# Learned estimates of DFT results for possibly hypothetical materials

AlN(11-20) [P6_3mc]/GaS(0001) [P6_3/mmc] interface / ML-r²SCAN+rVV10 with HSE06 band edges / barrier height for holes going from AlN to GaS -0.46 eV
Hf2Ni/BP(110) Schottky contact / ML-r2SCAN meta-GGA / specific interfacial energy 0.36 J m⁻²
KTaSe3 in P6_3/mmc, (10-10) surface plane / ML-r²SCAN+rVV10 / WF 4.66 eV
ScCo3 in R-3m, (11-23) surface plane / ML-r2SCAN meta-GGA / specific surface energy 2.20 J m⁻²
CuSbBO5 in C2/c, Sb migration by the interstitial mechanism, charge: 1, path: the easiest / ML-r²SCAN on a learned potential's paths / migration barrier 1.13 eV
NaSrSc3S4O2 in P6222 / ML-r2SCAN meta-GGA / K_0 76 GPa
CaHfAgAl in P4mm / ML-r2SCAN meta-GGA / formation enthalpy -0.21 eV per atom
LaCuOSe in P4/nmm, Mg on La's site / ML-r²SCAN with HSE06 band edges (remark: further charges may be stable) / (0/-) acceptor level above the valence band 0.01 eV
Y4Ir3Cu in I4/mmm, (211) surface / ML-r2SCAN meta-GGA / specific surface energy 1.45 J m⁻²
Zr9Sc5Te3As3 in P-1 / ML-DFT (PBEsol) / G-modulus 49 GPa
YCu3O2(SeO3)2Cl in Pmmn, at 300 K / ML-r2SCAN meta-GGA / lattice thermal conductivity without isotope scattering 1.29 W/(m·K)
ML BiOBr in contact with HfTe2 / ML-r²SCAN+rVV10 with HSE06 band edges (remark: this method failed a lab check) / n-type barrier height 0.00 eV
MnTe6O13 in P-1 / ML-r²SCAN+U / hole effective mass m_h* 17.7 mₑ
CuPd2S3 in R-3m / ML-r2SCAN meta-GGA / formation enthalpy -0.34 eV per atom
Fe2Ge2RuPt in C2/m / ML-r2SCAN meta-GGA / formation enthalpy -0.16 eV per atom
Mg3Ga3Ge2TaO14 in P321 / ML-r2SCAN meta-GGA / estimated band gap 3.99 eV
Pd8Cu2Sb in C2/m / ML-r2SCAN meta-GGA / G-modulus 43.3 GPa
monolayer PtS2 on As(0001) / ML-r²SCAN+rVV10 / unrelaxed work of separation W_sep 0.28 J m⁻²
YLuO3–Ba0.5Sr0.5Hf0.25Ti0.75O3 heterointerface, strained to KTaO3 (001) / an ML model of a dielectric-dependent hybrid+SOC (remark: this method failed a lab check) / barrier height for holes going from YLuO3 to Ba0.5Sr0.5Hf0.25Ti0.75O3 0.28 eV
Fe2Ir5Ga4Sb4 in R3m / ML-r²SCAN+rVV10 / K_0 151 GPa
Zr0.71N0.29 glass / ML-r2SCAN meta-GGA (remark: a learned potential made the glass) / energy of formation ΔE_f -0.92 eV per atom
ScPtAg2 in I4/mmm, (103) surface / ML-r2SCAN meta-GGA / specific surface energy 1.41 J m⁻²
Cs3TlPu2S6 in C2/m / ML-r²SCAN+rVV10 / hole effective mass m_h* 1.91 mₑ
ZnZr2WO8 in P-1 / ML-HSE06 hybrid DFT / electronic part of the relative permittivity (ε_el) 4.62
2L-CdPSe3 / ML-r²SCAN+rVV10 (remark: this method failed a lab check) / energy per unit area required to separate the layers 0.249 J m⁻²
Fe4Co6O15 in C2/c / ML-HSE06 hybrid DFT / estimated band gap 2.81 eV
SnP3O9 in P312, interstitial H / ML-r²SCAN with HSE06 band edges (remark: further charges may be stable) / (+/0) donor level above the valence band 3.08 eV
ML MoS2 in contact with TaC(100) / ML-r²SCAN+rVV10 / unrelaxed work of separation W_sep 0.79 J m⁻²
ML MoTe2 in contact with Ag(100) / ML-r²SCAN+rVV10 with HSE06 band edges (remark: this method failed a lab check) / n-type barrier height 0.47 eV
Th3Te4S2 in P-3 / ML-r²SCAN and r²SCAN+rVV10 / static relative permittivity 20.9
ML PtSe2 in contact with Td-MoTe2 / ML-r²SCAN+rVV10 with HSE06 band edges (remark: this method failed a lab check) / n-type barrier height 0.81 eV
Rh2CuIn4 in R-3m / ML-r2SCAN meta-GGA / formation enthalpy -0.31 eV per atom